Estimates, from a fitted model

For each compound: ML-estimated band gap [eV]; ML-estimated Knoop hardness [GPa]
Sb2W2O9 2.98 4.72
Gd1.95Ce0.05O3 5.48 7.9
Sr$_2$Cr$_{0.2}$Mo$_{0.8}$O$_4$ 0.48 7.3
AuSb$_2$O$_4$Cl 2.60 3.10
AlN0.9O0.1 5.70 18.9
BaGeS$_3$ 3.06 2.16
K$_2$Zn$_3$Ge$_2$S$_8$ 3.23 2.51
Zr(TeO$_4$)$_2$ 3.45 8.7
N$_{1.8}$O$_{0.2}$ 4.35 1.05
BaGeTe3 0.61 1.53
Nd$_3$PS$_5$Br$_2$ 2.69 2.51
La$_9$In$_3$Cu$_3$Bi$_4$Se$_{27}$ 1.12 2.33
Mo$_{0.2}$W$_{0.8}$Se$_2$ 1.61 4.18
Sr$_2$Mn$_{0.96}$Ca$_{0.04}$Ge$_2$O$_7$ 3.50 4.69
Sr3Bi2SO9 3.22 3.00
Ba$_3$K$_2$S$_4$ 3.48 1.08